Calculated results with some random noise added

crystal  symmetry  system  theory  remark  result
aluminum arsenide  -  substitutional C on the As site next to substitutional C on the As site  approximate HSE06  -  complex binding energy (energy cost of separating the pair) for neutral defects -0.64 eV
HfO2  Pca21  Al on Hf's site next to Ta on Hf's site  approximate HSE06  some electrons of Al_Hf–Ta_Hf(-6) may be the host's own; Al_Hf–Ta_Hf(-6) may not be converged; some electrons of Ta_Hf(-5) may be the host's own; Ta_Hf(-5) may not be converged  complex binding energy (energy cost of separating the pair) for (Al_Hf-Ta_Hf)⁶⁻ from Al_Hf⁻ + Ta_Hf⁵⁻ -0.45 eV
α-aluminium oxide  -  substitutional Hf on the Al site next to an Al monovacancy  approximate HSE06  v_Al can rearrange into a lower defect  complex binding energy (energy cost of separating the pair) for neutral defects 6.77 eV
wurtzite ZnO  P63mc  Na on Zn's site next to a vacancy of O  approximate HSE06  a level of Na_Zn may be missing  complex binding energy (energy cost of separating the pair) for (Na_Zn-V_O)⁻ from Na_Zn⁻ + V_O⁰ 0.44 eV